Surrogate-model predictions for possibly hypothetical materials (not calculations):

[ML-r2SCAN+rVV10] Bi6Mn2Sn in C2/m, #12: plasmonic quality −ε1/ε2 at 633 nm = 0.4